compound  space group  functional  remark  result
junction between YAlO$_3$ and Ba$_x$Sr$_{1-x}$TiO$_3$ (x = 0.5) on LaAlO$_3$(001)  -  an ML model of a dielectric-dependent hybrid with spin–orbit coupling  this method failed a lab check  conduction-band offset (Ba$_{0.5}$Sr$_{0.5}$TiO$_3$ minus YAlO$_3$) -3.26 eV
Sn$_3$Se$_2$  R$\bar{3}$m  ML-DFT-r2SCAN  -  bulk modulus B 39.6 GPa
LiNi$_4$BiTe$_3$(10$\bar{1}$6) slab  P$\bar{3}$m1  ML-r2SCAN+rVV10  -  E$_{surf}$ 0.57 J/m2
SrAg$_4$Pd(11$\bar{2}$1) slab  P$\bar{6}$m2  ML-DFT-r2SCAN  -  E$_{surf}$ 0.92 J/m2
(Ca,Li)O$_x$-inserted amorphous SiO$_2$/HfO$_2$ (inserted cations: 50% Ca, 50% Li)  -  ML-DFT-r2SCAN  a learned potential made the glass; this method failed a lab check; the HfO2 is largely crystalline  threshold voltage shift -0.865 V
BaMg$_2$As$_2$(0001) [P$\bar{3}$m1] deposited on MoS$_2$(0001) [P6$_3$/mmc]  -  ML-r2SCAN+rVV10 with HSE06 band edges  -  valence-band offset (BaMg$_2$As$_2$ minus MoS$_2$) 0.99 eV
a-Al$_2$O$_3$/La$_3$Rh interface, interfacial oxygen 4.5 nm⁻²  -  ML-DFT-r2SCAN  a learned potential made the glass  rigid work of separation 3.01 J/m2
Nb$_3$Ir$_7$(1 0 0) slab  C2/m  ML-DFT-r2SCAN  -  E$_{vac}$ − E$_F$ 4.48 eV